Approximate values from a learned model for possibly hypothetical materials (not simulated directly)

ML-r2SCAN+rVV10 predicts that Fr₆Mn₃PBr₆Cl₂ (Amm2, #38) has an A_U of 0.78.
ML-r2SCAN+U gives francium manganese fluoride (FrMnF₃) (I4/mcm, #140) an A_U of 0.140.
ML-DFT (r2SCAN) predicts that MgCu₂Ge₂SeS₅ (P6₃, #173) has an A_U of 0.49.
ML-DFT (r2SCAN) predicts that calcium tin molybdenum oxide (CaSnMoO₆) (P3̄1c, #163) has an A_U of 1.03.
ML-DFT (r2SCAN) predicts that the Sr-Mg-In compound Sr₆MgIn (I4/mmm, #139) has an A_U of 0.69.
ML-DFT (r2SCAN) predicts that lutetium gallium oxide (LuGaO) (C2/c, #15) has an A_U of 1.29.
ML-DFT (r2SCAN) gives LaIr6Ge3Si (P-6m2) an A_U of 0.056.
ML-DFT (r2SCAN) gives the Ca-Al-Cu-Ag compound Ca₃Al₃CuAg₂ (Imm2, #44) an A_U of 0.75.
ML-r2SCAN+rVV10 gives CaLaAgTe₂Se (Cmcm, #63) an A_U of 0.63.
ML-DFT (r2SCAN) predicts that Mg3Sn (I4/mmm) has an A_U of 0.153.
ML-DFT (r2SCAN) predicts that Mg2Pt3Al (P-3m1) has an A_U of 10.4.
ML-DFT (r2SCAN) gives lanthanum titanium fluoride (LaTiF) (Cmcm, #63) an A_U of 0.53.
ML-DFT (r2SCAN) gives the La-Cu-Ag-Pb compound LaCuAgPb (F4̄3m, #216) an A_U of 0.43.
ML-DFT (r2SCAN) gives VCs₄CuO₄(CO₃)₂ (I4̄2m, #121) an A_U of 0.68.
ML-r2SCAN+rVV10 gives Al₃Ge₄P₆ (P2₁/m, #11) an A_U of 0.72.
ML-r2SCAN+U gives gallium tantalum oxide (GaTaO₃) (C2/c, #15) an A_U of 2.9.